Estimates, from a fitted model

# ML-estimated bandgap [eV]; ML-estimated Debye temperature [K]; ML-estimated high-frequency dielectric constant; ML-estimated enthalpy of formation from the elements [eV/atom]; ML-estimated average atomic volume [Å³]
GdMnTeO is 1.50 240 7.9 -2.04 20
cubic Ag3TaS3.49Se0.51 (P-43m, No. 215) is 2.55 160 4.83 -0.53 25
Cu2Ag2S4Sn is 1.22 220 8.4 -0.32 20
CsAs2S2Br2Cl is 2.60 140 4.44 -0.78 31
Zn6Te5Cl2 is 2.17 190 6.3 -0.72 27
Rb0.15Cs0.85NaMoO4 is 4.38 250 2.78 -2.21 18.9
Lu0.22Yb0.78VO4 is 3.71 420 3.87 -3.15 12.9
Cs2SnBr0.95Cl5.05 is 4.15 130 2.81 -1.76 32
EuAs4Se7 is 1.25 190 13.3 -0.50 25
Ba2Zn3Ge2Se8S is 2.49 220 5.7 -1.09 27
Ba2Zn0.94Co0.06ReO6 (Fm-3m) is 1.02 350 10.2 -2.44 13.4
Cd3Ag2Au4S4O18 is 3.27 220 3.60 -1.10 14.3
monoclinic ScAg(MoO4)2 (P2/c, No. 13) is 2.62 330 5.4 -2.19 12.4
ordered K0.5Na1.5S is 2.95 330 3.27 -1.30 25
Sr4GaSbO8 is 4.14 430 3.55 -2.75 14.0
NaI0.85Br0.15 is 5.56 170 3.02 -1.53 33
LiGaO1.5Te0.5 is 3.03 330 4.17 -1.87 15.2
Ba1.85Sr0.15ZnS3 is 3.15 260 5.1 -1.96 27
La0.6Nd0.4BiFe2O6 (Pnma) is 1.98 400 6.1 -2.16 12.4
P2Rh0.8Co0.2 is 0.68 590 20.5 -0.61 14.5
AlFe0.1Bi0.9TeO6 (P312) is 3.12 450 4.57 -1.88 12.1
CsTi0.01H3C3SN1.99O3 is 3.44 210 2.75 -0.72 14.0
GdAl3Bi4O12 is 3.73 370 5.0 -2.40 13.1
AlAs0.7P0.3 is 2.15 420 7.9 -0.67 22